A fitted model's guesses (not first-principles results)

a-Nb0.77Ba0.23O0.461N1.129 | ML-r2SCAN+rVV10 (remark: a learned potential made the glass) | mass per unit volume 5.22 g/cm^3
a-(SiO2)0.551(Al2O3)0.147(Sc2O3)0.135(TiO2)0.167 | ML-HSE06 (remark: a learned potential made the glass) | estimated Eg (with band tails) 4.68 eV